Estimated by a model fitted to DFT

[ML-predicted r2SCAN] HfO2 (space group Pca21), vacancy-mediated beryllium diffusion, polar orthorhombic, on Hf's site, paired with a vacancy of Hf, charge -6: migration barrier = 1.91 eV
[surrogate HSE06] α-quartz SiO2, As replacing a Si atom next to a K interstitial: fixed-charge binding energy (q = 0) = 1.72 eV
[ML-estimated HSE06] 4H-SiC, one Ga atom in place of a host Si atom immediately neighbouring Ga at a site normally held by C: binding energy for all-neutral constituents = 1.41 eV